Machine-learned estimates follow: all values approximate what the named method would give, and none is a calculation or measurement. Some random noise has been added.

Our surrogate r2SCAN estimate of the dopant segregation energy (positive if the dopant prefers the semiconductor interior to every interface site) for bismuth on the Ge sublattice at the interface of Ge(100) with an overlayer of Ca$_5$Ge$_3$ (remark: an idealized interface) is about -1.1 eV.
What does surrogate HSE06 give for the E_b (neutral pair from neutral constituents, > 0 is attractive) of the Cu-Pt pair (Cu_i–Pt_Si) in zincblende GeSi (ordered alloy phase)? 2.0 eV.
What does surrogate r2SCAN give for the minimum segregation energy (interface minus semiconductor interior, at the most favourable site) of sulfur on the Ge sublattice at the Ge(110) face beneath a layer of Rh (remark: an idealized interface)? -2.60 eV.
We report the surrogate HSE06 stepwise interstitial binding energy for the defect in elemental silicon made by adding interstitial hafnium to the Ge2V cluster (remark: all defects neutral) as about 3.6 eV.
The surrogate HSE06 functional places the pairing energy (positive means attraction) for neutral defects for S on O's site next to Si on O's site in InGaZnO4 (P2/m, an ordered alloy) at 0.1 eV.
For the E_bind (isolated defects minus complex) for neutral pair from neutral constituents of a complex of Ta at an interstitial site and Hf at an interstitial site in diamond cubic Si, surrogate HSE06 yields 1.3 eV.
Entry for the indium-on-Si substitution where ScCu meets Si(100) (remark: an idealized interface): surrogate r2SCAN segregation energy per dopant atom = about -1.4 eV.
System: an interstitial vanadium atom complexed with an interstitial Na atom in zinc-blende Si₀.₅Ge₀.₅ (ordered alloy); functional: surrogate HSE06; E_bind (neutral defects, energy cost of separating the pair): 0.8 eV.
